Machine-learning estimates, not calculations

Crystal; Symmetry; Case; Functional; Remark; Result
monoclinic HfO2; P21/c; O at an interstitial site paired with the Ni_i defect at nearest-neighbour distance; ML-HSE06; -; binding energy for Ni_i(0) + O_i(-2) → Ni_i–O_i(-2) 0.53 eV
θ-Al2O3; -; interstitial As atoms in the 0 charge state; ML-estimated r2SCAN; -; long-range migration barrier 0.23 eV
4H-SiC; P63mc; B on C's site next to Mg on Si's site; ML-estimated HSE06; -; complex binding energy for total charge +1 1.51 eV
wurtzite GaN; -; interstitial K next to interstitial Mn; surrogate HSE06; -; Fermi-level-dependent binding energy at the conduction band's bottom 0.26 eV
silicon; -; Al_Si-Y_Si pair; ML-estimated HSE06; shallow levels aren't counted; 0/-1 thermodynamic level below the CBM 0.21 eV